At the ML-r²SCAN with HSE06's shift level, Ti/Te-doped Y₂O₃ glass (11 cation % Ti and 5 cation % Te) (remark: a learned potential made the glass; this method failed a lab check) shows an estimated Tauc bandgap E_g of 4.35 eV.

At the ML-r²SCAN with HSE06's shift level, Hf-Mg-Zr-O glass (cation ratio Hf:Mg:Zr = 60:29:11) (remark: a learned potential made the glass; this method failed a lab check) shows an estimated Tauc bandgap E_g of 5.50 eV.

At the ML-r²SCAN with HSE06's shift level, gallium-indium-selenium glass (41 at.% Ga, 22 at.% In and 37 at.% Se) (remark: a learned potential made the glass; this method failed a lab check) shows an estimated Tauc bandgap E_g of 0.69 eV.

At the ML-r²SCAN with HSE06's shift level, B-Hf-O glass (cation ratio B:Hf = 67:33) (remark: a learned potential made the glass; this method failed a lab check) shows an estimated Tauc bandgap E_g of 6.24 eV.

According to ML-r²SCAN with HSE06's shift, amorphous Si72Al28 oxide (remark: a learned potential made the glass; this method failed a lab check) has an estimated Tauc bandgap E_g of 6.70 eV.

At the ML-r²SCAN with HSE06's shift level, (Sn₀.₆₅Te₀.₂₃Ge₀.₀₆Si₀.₀₆)O₂ glass (remark: a learned potential made the glass; this method failed a lab check) shows an estimated Tauc bandgap E_g of 2.87 eV.

According to ML-r²SCAN with HSE06's shift, amorphous Ti86Zr14 oxide (remark: a learned potential made the glass; this method failed a lab check) has an estimated Tauc bandgap E_g of 4.04 eV.

According to ML-r²SCAN with HSE06's shift, Zr₂₃.₄Sr₁₉.₁O₄₀.₈N₁₆.₇ glass (remark: a learned potential made the glass; this method failed a lab check) has an estimated Tauc bandgap E_g of 3.44 eV.

According to ML-r²SCAN with HSE06's shift, germanium-arsenic-sulfur glass (31 at.% Ge, 36 at.% As and 33 at.% S) (remark: a learned potential made the glass; this method failed a lab check) has an estimated Tauc bandgap E_g of 1.05 eV.

According to ML-r²SCAN with HSE06's shift, antimony-selenium-sulfur glass (50 at.% Sb, 26 at.% Se and 24 at.% S) (remark: a learned potential made the glass; this method failed a lab check) has an estimated Tauc bandgap E_g of 0.99 eV.

According to ML-r²SCAN with HSE06's shift, germanium-antimony-tellurium glass (19 at.% Ge, 42 at.% Sb and 39 at.% Te) (remark: a learned potential made the glass; this method failed a lab check) has an estimated Tauc bandgap E_g of 0.34 eV.

According to ML-r²SCAN with HSE06's shift, amorphous Hf53Y47 oxynitride with 19% N (remark: a learned potential made the glass; this method failed a lab check) has an estimated Tauc bandgap E_g of 3.92 eV.